Machine-learning estimates, not calculations

P4132 Mo3Al2C(110) on I-42d CuAlSe2(110) was studied in estimated r2SCAN+rVV10 (remark: this method failed a lab check: work of separation), where its ideal work of separation (W_sep) equals 1.9 J/m2. Pnma CoB (210) covered by P6₃/mmc Hf (0001) was studied in estimated r2SCAN+rVV10, where its ideal work of separation (W_sep) equals 4.9 J/m2. P21212 Pd7Se4(010) on P-31m CaSb2O6(10-11) was studied in estimated r2SCAN+rVV10 (remark: this method failed a lab check: work of separation), where its ideal work of separation (W_sep) equals 1 J/m2. I4/mcm V₅Si₃ (110) covered by P6₃/mmc Zn (0001) was studied in estimated r2SCAN+rVV10, where its ideal work of separation (W_sep) equals 2.9 J/m2.